Estimates, from a fitted model

# ML-estimated Debye temperature θ_D [kelvins]; ML-estimated bulk modulus [GPa]
Lu₃Pt, 150 75
SrCu₂GeO₄, 350 87
Os6Mo6N, 390 370
BaCo12W6, 330 211
K₄Ga₂Ni₃Sb₃As₃, 210 34.6
Re₇V₃, 340 326
Au₃Bi₄Ce₀.₂₇La₂.₇₃, 190 75
Ca2LaIrO6, 400 135